Estimates for ideal, clean interfaces

According to ML-predicted r2SCAN+rVV10, BaZnOS(110) covered by HfTe₂(0001) (remark: this method failed a lab check: work of separation) has a work of separation of 0.48 J/m^2.
According to ML-predicted r2SCAN+rVV10, VTc(110) covered by Al(100) has a work of separation of 4.29 J/m^2.
At the ML-predicted r2SCAN+rVV10 level, Hf(0001) covered by ThP(100) shows a work of separation of 2.55 J/m^2.
According to ML-predicted r2SCAN+rVV10, NiSb(10-10) covered by Pd₄S(100) has a work of separation of 2.78 J/m^2.
At the ML-predicted r2SCAN+rVV10 level, Fm-3m Cu(100) on Pbam Ti9Se2(010) shows a work of separation of 2.62 J/m^2.
At the ML-predicted r2SCAN+rVV10 level, Pm-3m Sc3InN(110) on F-43m ScAuSn(100) (remark: this method failed a lab check: work of separation) shows a work of separation of 2.21 J/m^2.
According to ML-predicted r2SCAN+rVV10, Pm-3m PdCu3(100) on I41md TaP(001) has a work of separation of 4.34 J/m^2.
According to ML-predicted r2SCAN+rVV10, β-W(100) covered by Nb₃Au(110) has a work of separation of 5.58 J/m^2.
According to ML-predicted r2SCAN+rVV10, Pna21 ZnSiN2(010) on Fm-3m BaS(100) has a work of separation of 0.79 J/m^2.
At the ML-predicted r2SCAN+rVV10 level, Co₂MnSi(111) covered by Ni₃Sn₄(20-1) shows a work of separation of 3.51 J/m^2.
At the ML-predicted r2SCAN+rVV10 level, TiO₂(101) (P4₂/mnm) covered by NiGe(001) (remark: this method failed a lab check: work of separation) shows a work of separation of 0.91 J/m^2.
At the ML-predicted r2SCAN+rVV10 level, CoAl(110) covered by TmAu(110) shows a work of separation of 3.03 J/m^2.
According to ML-predicted r2SCAN+rVV10, Ba₂ZnAs₂(010) covered by MgO(100) has a work of separation of 0.45 J/m^2.
According to ML-predicted r2SCAN+rVV10, a Na(110)/Ni₂Si(210) (Co2Si structure) stack (remark: this method has passed no lab check, and failed one on pairs that react) has a work of separation of 1.54 J/m^2.
At the ML-predicted r2SCAN+rVV10 level, NaMgF₃(001) covered by trigonal Si₃N₄(10-10) shows a work of separation of 2.29 J/m^2.
According to ML-predicted r2SCAN+rVV10, Ho₂O₂Se(01-11) covered by Mg(10-11) (remark: this method failed a lab check: work of separation) has a work of separation of 1.17 J/m^2.